Estimated by a model fitted to DFT

ZnS, I_i with charge -1, zinc-blende by surrogate r2SCAN → rate-limiting migration barrier 0.68 eV
In2O3, N on interstitial sites carrying total charge -1, bixbyite by ML-r2SCAN → migration barrier 1.84 eV